CdGeAsP (space group I2<sub>1</sub>2<sub>1</sub>2<sub>1</sub>), Mg<sub>Cd</sub> center
functional: ML-r2SCAN with HSE06 band edges
remark: further charges may be stable
trap level E<sub>t</sub> − E<sub>v</sub> (-/0): 1.53 eV

Zr<sub>2</sub>O<sub>3</sub>Te (space group Pca2<sub>1</sub>), Zr<sub>Te</sub> center
functional: ML-r2SCAN with HSE06 band edges
remark: further charges may be stable
trap level E<sub>t</sub> − E<sub>v</sub> (-/0): 1.29 eV

MgCd<sub>3</sub>S<sub>4</sub> (space group P-43m), N<sub>S</sub> center
functional: ML-r2SCAN+rVV10 with HSE06 band edges
remark: further charges may be stable
trap level E<sub>t</sub> − E<sub>v</sub> (-/0): 0.82 eV

stibiocolumbite (NbSbO<sub>4</sub>), H<sub>i</sub> center
functional: ML-DD-RSH-CAM
remark: further charges may be stable
trap level E<sub>t</sub> − E<sub>v</sub> (-/0): 3.77 eV

Ag<sub>2</sub>BeGeSe<sub>4</sub> (space group I-4), Sb<sub>Ge</sub> center
functional: ML-DD-RSH-CAM
remark: further charges may be stable
trap level E<sub>t</sub> − E<sub>v</sub> (-/0): 1.71 eV

Ag<sub>2</sub>ZnIn<sub>2</sub>S<sub>5</sub> (space group Cm), Mg<sub>In</sub> center
functional: ML-r2SCAN with HSE06 band edges
remark: further charges may be stable
trap level E<sub>t</sub> − E<sub>v</sub> (-/0): 0.10 eV

MgGa<sub>2</sub>S<sub>4</sub> (magnesium gallium sulfide) (space group R-3m), Mg<sub>Ga</sub> center
functional: ML-HSE06 hybrid DFT
remark: further charges may be stable
trap level E<sub>t</sub> − E<sub>v</sub> (-/0): 0.43 eV

BiInS<sub>3</sub> (space group Pnma), Sb<sub>In</sub> center
functional: ML-r2SCAN+rVV10 with HSE06 band edges
remark: further charges may be stable
trap level E<sub>t</sub> − E<sub>v</sub> (-/0): 2.06 eV

ZnP<sub>4</sub> (zinc tetraphosphide) (space group Cc), V<sub>P</sub> center
functional: ML-r2SCAN with HSE06 band edges
remark: further charges may be stable
trap level E<sub>t</sub> − E<sub>v</sub> (-/0): 0.55 eV

Cu<sub>2</sub>ZnGeSe<sub>2</sub>S<sub>2</sub> (space group Pmn2<sub>1</sub>), N<sub>Se</sub> center
functional: ML-HSE06 hybrid DFT
remark: further charges may be stable
trap level E<sub>t</sub> − E<sub>v</sub> (-/0): 0.18 eV

CdSnF<sub>6</sub> (space group R-3), O<sub>F</sub> center
functional: ML-r2SCAN with HSE06 band edges
remark: further charges may be stable
trap level E<sub>t</sub> − E<sub>v</sub> (-/0): 4.21 eV

Zn<sub>3</sub>Cd<sub>2</sub>Ge<sub>5</sub>O<sub>10</sub> (space group Pmc2<sub>1</sub>), Cl<sub>O</sub> center
functional: ML-r2SCAN with HSE06 band edges
remark: further charges may be stable
trap level E<sub>t</sub> − E<sub>v</sub> (-/0): 2.22 eV